These calculated values have been blurred a little, so none is exact

Q: What does approximate HSE06 give for Ga on Al's site next to a vacancy of Al in θ-Al2O3 (C2/m) (remark: the host may rearrange around v_Al(+1))?
A: The complex binding energy for Ga_Al[0] + V_Al[+] → (Ga_Al-V_Al)[+] (energy released on pairing) is -0.36 eV.

Q: What does approximate HSE06 give for Ba on Hf's site next to W on Hf's site in monoclinic HfO2 (P21/c) (remark: the host may rearrange around Ba_Hf–W_Hf(+2); the host may rearrange around Ba_Hf(0))?
A: The complex binding energy for Ba_Hf[0] + W_Hf[2+] → (Ba_Hf-W_Hf)[2+] (energy released on pairing) is -0.31 eV.

Task: estimate the approximate HSE06 result for an In-on-Ga substitution neighboring a Si-on-As substitution in GaAs (remark: In_Ga–Si_As(0) may not be converged).
Answer: complex binding energy for In_Ga[0] + Si_As[−] + h⁺ → (In_Ga-Si_As)[0] (energy released on pairing) -0.18 eV

Q: What does approximate HSE06 give for Ge on Si's site next to a vacancy of N in β-Si3N4 (P63/m)?
A: The complex binding energy for Ge_Si[0] + V_N[−] → (Ge_Si-V_N)[−] (energy released on pairing) is 1.18 eV.

Q: What does approximate HSE06 give for a F-on-C substitution neighboring a P-on-Si substitution in 4H-SiC (P63mc)?
A: The complex binding energy for F_C[+] + P_Si[+] → (F_C-P_Si)[2+] (energy released on pairing) is 0.51 eV.

Q: What does approximate HSE06 give for an Al-on-Zn substitution neighboring a Ga-on-Zn substitution in ZnO?
A: The complex binding energy for Fermi energy at the valence band edge (energy released on pairing) is -0.28 eV.

Q: What does approximate HSE06 give for a vacancy of Ga next to a vacancy of N in wurtzite GaN (P63mc)?
A: The complex binding energy for V_Ga[0] + V_N[+] → (V_Ga-V_N)[+] (energy released on pairing) is 2.23 eV.

Q: What does approximate HSE06 give for a Ge-on-Si substitution neighboring the Li interstitial in low quartz (SiO2) (remark: the host may rearrange around Li_i(-1))?
A: The complex binding energy for Ge_Si[0] + Li_i[−] → (Ge_Si-Li_i)[−] (energy released on pairing) is 3.13 eV.

Task: estimate the approximate HSE06 result for a P substitutional neighboring a Si self-interstitial in Si (remark: P_Si–Si_i(0) has rearranged away from the named sites).
Answer: complex binding energy for neutral defects (energy released on pairing) 0.96 eV

Task: estimate the approximate HSE06 result for a C-on-O substitution neighboring a La-on-Hf substitution in HfZrO4 (Pc) (ordered arrangement of the alloy atoms).
Answer: complex binding energy for C_O[0] + La_Hf[−] → (C_O-La_Hf)[−] (energy released on pairing) 0.04 eV

Q: What does approximate HSE06 give for a Si-on-La substitution neighboring a Sr-on-La substitution in A-type La2O3?
A: The complex binding energy for Si_La[+] + Sr_La[0] → (Si_La-Sr_La)[+] (energy released on pairing) is 0.09 eV.

Task: estimate the approximate HSE06 result for Al on Y's site next to N on O's site in cubic Y2O3 (Ia-3).
Answer: complex binding energy for neutral defects (energy released on pairing) 0.57 eV

Task: estimate the approximate HSE06 result for a Sn-on-In substitution neighboring a P vacancy in InP.
Answer: complex binding energy for neutral defects (energy released on pairing) 1.34 eV

Q: What does approximate HSE06 give for a Si-on-Ga substitution neighboring the F interstitial in InGaZnO4 (P2/m) (ordered arrangement of the alloy atoms) (remark: Si_Ga–F_i can rearrange into a lower defect; F_i can rearrange into a lower defect)?
A: The complex binding energy for Si_Ga[+] + F_i[0] → (Si_Ga-F_i)[+] (energy released on pairing) is -0.03 eV.

Task: estimate the approximate HSE06 result for a F-on-O substitution neighboring a Mg-on-Ti substitution in rutile TiO2 (remark: sensitive to the host's soft mode).
Answer: complex binding energy for F_O[+] + Mg_Ti[2−] → (F_O-Mg_Ti)[−] (energy released on pairing) 0.18 eV

Q: What does approximate HSE06 give for a Sc-on-Zr substitution neighboring a Ta-on-Zr substitution in monoclinic ZrO2?
A: The complex binding energy for Sc_Zr[−] + Ta_Zr[+] → (Sc_Zr-Ta_Zr)[0] (energy released on pairing) is 0.57 eV.